C12H14N2 (P21), (001) surface, from the bulk band edges | ML-r2SCAN | ionization potential (IP) 5.40 eV
Ba3Sn2O7 (Cmcm, no. 63), (001) face, from the bulk band edges | ML-HSE06 | ionization potential (IP) 6.71 eV
Ge5H6F4 (P-3m1), (0001) surface, from the bulk band edges | ML-HSE06 | ionization potential (IP) 6.48 eV
RaAu2O4 (I41/a, no. 88), (110) face, from the bulk band edges | ML-HSE06 | ionization potential (IP) 6.15 eV